Surrogate-model predictions

formula	symmetry	system	method	remark	result
α-Al2O3	-	interstitially diffusing Bi [+1]	estimated r2SCAN	-	migration energy 1.8 eV
rhombohedral perovskite LaAlO3	-	Nb_La substitutional defect adjacent to the O monovacancy	ML-HSE06	shallow levels aren't counted	transition level above valence band (+2/+1) 3.69 eV
silicon	-	Au_Si-Pt_Si complex	ML-estimated HSE06	shallow levels aren't counted	transition level above valence band (0/-1) 0.57 eV
zinc-blende GaAs	-	interstitial Li atom as a nearest neighbour of substitutional Te on the As site	ML-estimated HSE06	-	binding energy (positive if they attract) (Fermi level at mid-gap) -0.34 eV
HfZrO4	Pc	Sc on Hf's site next to Y on Zr's site, an ordered alloy	ML-estimated HSE06	-	fixed-charge binding energy for Sc_Hf(-1) + Y_Zr(-1) → Sc_Hf–Y_Zr(-2) -0.14 eV
hexagonal La2O3	-	vacancy-mediated Se_O (V_O partner) carrying total charge +2	surrogate HSE06	-	hopping barrier for long-range diffusion 1.79 eV
ZrO2	P21/c	Na migration by the interstitial mechanism, monoclinic, charge +1	estimated HSE06	-	energy barrier for diffusion (excluding formation) 2.29 eV
4H-SiC	-	Ge on the Si site paired with Ni in place of one C atom	estimated HSE06	-	stabilization energy of the pair in Ge_Si(0) + Ni_C(+1) → Ge_Si–Ni_C(+1) 0.21 eV
MgO	Fm-3m	N on O's site next to Se on O's site	ML-estimated HSE06	-	binding energy (positive if they attract) (Fermi level at the conduction band's bottom) 0.03 eV
anatase TiO2	-	Cu substituting for Ti paired with a Se_O substitution	estimated HSE06	-	binding energy (Fermi level at the host's own trapped hole's level) 1.38 eV
monoclinic HfO2	-	In atom at an interstitial site with charge +3	surrogate r2SCAN	-	activation energy for migration 2.36 eV
LiTaO3	R3c	Sb_i in the -1 charge state, rhombohedral	estimated r2SCAN	-	migration enthalpy 0.76 eV